Estimates for ideal, clean interfaces

{"formula": "InN(11-20)/GaSb(110) stack", "xc": "ML-estimated r2SCAN+rVV10", "ideal work of separation [J/m²]": 1.4}
{"formula": "WTe₂(001)/CaO₂H₂(0001) stack", "xc": "ML-estimated r2SCAN+rVV10", "remark": "this method failed a lab check: work of separation", "ideal work of separation [J/m²]": 0.2}
{"formula": "ZrTe₅(021)/Ta₂AlC(0001) stack", "xc": "ML-estimated r2SCAN+rVV10", "ideal work of separation [J/m²]": 2.5}
{"formula": "P63/mmc SrAgP(0001) on F-43m BN(111)B", "xc": "ML-estimated r2SCAN+rVV10", "ideal work of separation [J/m²]": 1.7}
{"formula": "KAs(001)/OsSb₂(101) stack", "xc": "ML-estimated r2SCAN+rVV10", "ideal work of separation [J/m²]": 0.8}
{"formula": "YH₂(110)/K₂SnCl₆(110) stack", "xc": "ML-estimated r2SCAN+rVV10", "remark": "this method failed a lab check: work of separation", "ideal work of separation [J/m²]": 1.6}
{"formula": "SrCuAs(10-12)/tetragonal ZrO₂(101) stack", "xc": "ML-estimated r2SCAN+rVV10", "ideal work of separation [J/m²]": 1}
{"formula": "Ru(10-11)/ZnSnF₆(11-20) stack", "xc": "ML-estimated r2SCAN+rVV10", "remark": "this method failed a lab check: work of separation", "ideal work of separation [J/m²]": 1.1}